# Values estimated by a neural network for real and hypothetical materials (not first-principles results)

Crystal, Space group, System, Theory, Result
La3Y9Zr4Ga2, #71, -, ML-r2SCAN, ρ 5.4 g/cm^3
MgSiO2(TeO3), R32, -, ML-HSE06, estimated min. direct gap 5.0 eV
Ca3Zn2Sn7, Cmmm, -, ML-r2SCAN, interband part of Im ε(ω) at a photon energy of 0.75 eV 61
SnAu2, #59, -, ML-r2SCAN, phonon band centre 79 cm^-1
Mg6Zn7, #166, -, ML-r2SCAN, mean imaginary part of the interband dielectric function from 800 to 2500 nm 83
ZnAlON, #14, T = 300 K, ML-r2SCAN, constant-volume heat capacity 2.6 MJ/(m³ K)
C20H24Cd2F4N2O4, #147, -, ML-HSE06, estimated min. direct gap 4.4 eV
BaSrBiSbO6, P-3m1, -, ML-r2SCAN shifted to the HSE06 gap, threshold energy for direct absorption of 10 per micrometer 4.0 eV